Values estimated by a neural network for possibly hypothetical materials

[ML-DFT-HSE06] orthorhombic Fe2O13Pb2Sm4 in P2221: ion-clamped dielectric constant = 4.82
[ML-DFT-r2SCAN] tetragonal Ag2GeS4Sr in I-42m: high-frequency dielectric constant ε_∞ (r2SCAN) = 6.12